Q: What does ML-r2SCAN give for tetragonal MnFe2Rh3 (space group P4/mmm)?
A: The plasma frequency is 4.54 eV.

Q: What does ML-r2SCAN give for tetragonal MnCoPd6 (space group P4/mmm)?
A: The plasma frequency is 5.42 eV.

Task: estimate the ML-r2SCAN result for orthorhombic Yb5Ca (space group Amm2).
Answer: plasma frequency 1.90 eV

Task: estimate the ML-r2SCAN result for tetragonal Zr3Al2Ni6Rh (space group P4/nmm).
Answer: plasma frequency 3.19 eV

Q: What does ML-r2SCAN give for monoclinic Ba3As7Ga4 (space group C2/m)?
A: The plasma frequency is 2.34 eV.

Task: estimate the ML-r2SCAN result for monoclinic Tb2Nd2IrPd (space group C2/m).
Answer: plasma frequency 2.64 eV

Task: estimate the ML-r2SCAN result for orthorhombic La2Pt2Ag3 (space group Pnma).
Answer: plasma frequency 3.08 eV

Task: estimate the ML-r2SCAN result for triclinic Fe4Ge4Mo3W (space group P1).
Answer: plasma frequency 1.65 eV

Q: What does ML-r2SCAN give for monoclinic Co2AlSn (space group C2/m)?
A: The plasma frequency is 3.31 eV.

Task: estimate the ML-r2SCAN result for hexagonal Cd2SnGeAs2Pd18 (space group P-6m2).
Answer: plasma frequency 3.16 eV

Q: What does ML-r2SCAN give for cubic YAu (space group Pm-3m)?
A: The plasma frequency is 5.77 eV.

Task: estimate the ML-r2SCAN result for YAs2 (space group P4/nmm).
Answer: plasma frequency 5.68 eV

Task: estimate the ML-r2SCAN result for Ba3Sr3Ag2Au (space group P-62m).
Answer: plasma frequency 2.11 eV

Q: What does ML-r2SCAN give for tetragonal Hf4CoIr3 (space group P4/mmm)?
A: The plasma frequency is 4.68 eV.

Q: What does ML-r²SCAN+rVV10 give for orthorhombic V2Ni9P9W (space group Pmm2)?
A: The plasma frequency is 2.41 eV.

Q: What does ML-r2SCAN give for tetragonal Zr4Zn3 (space group I4/mmm)?
A: The plasma frequency is 3.62 eV.

Task: estimate the ML-r2SCAN result for tetragonal Nb5In (space group P4/mmm).
Answer: plasma energy in r2SCAN 4.58 eV

Task: estimate the ML-r2SCAN result for Fe2Cd3Ga (space group Cmmm).
Answer: plasma frequency 4.31 eV

Q: What does ML-r2SCAN give for cubic MgPdPtIn (space group F-43m)?
A: The plasma energy in r2SCAN is 7.65 eV.

Task: estimate the ML-r2SCAN result for Ba3Rh3Al2 (space group P-62m).
Answer: plasma frequency 2.67 eV

Task: estimate the ML-r2SCAN result for orthorhombic Ti7CdC6H2 (space group Pmma).
Answer: plasma frequency 2.91 eV

Q: What does ML-r²SCAN+rVV10 give for orthorhombic Ge2Au2S (space group Cmc2_1)?
A: The plasma frequency is 2.77 eV.

Task: estimate the ML-r²SCAN+rVV10 result for orthorhombic YZr4N6 (space group Cmcm).
Answer: plasma frequency 2.69 eV

Q: What does ML-r2SCAN give for tetragonal BaYRu4As4 (space group P4/mmm)?
A: The plasma frequency is 3.47 eV.

Task: estimate the ML-r2SCAN result for InCoRuB2 (space group I-4m2).
Answer: plasma frequency 3.16 eV

Q: What does ML-r2SCAN give for monoclinic Mg8Cu2Pd (space group C2/m)?
A: The plasma frequency is 6.35 eV.

Task: estimate the ML-r2SCAN result for PrMn2Au6 (space group C2/m).
Answer: plasma frequency 3.72 eV

Task: estimate the ML-r2SCAN result for trigonal BaSrSi4 (space group P-3m1).
Answer: plasma frequency 3.30 eV

Task: estimate the ML-r2SCAN result for orthorhombic Ti8Zn6Ni3W2 (space group Imm2).
Answer: plasma frequency 1.94 eV

Task: estimate the ML-r²SCAN+U result for orthorhombic Mn4Ga3Pt7O26 (space group Immm).
Answer: plasma frequency 1.01 eV

Task: estimate the ML-r²SCAN+rVV10 result for hexagonal Ca5N2 (space group P6_3/m).
Answer: plasma frequency 2.11 eV

Q: What does ML-r2SCAN give for tetragonal Mg5HgGa2 (space group I4/mcm)?
A: The plasma frequency is 5.27 eV.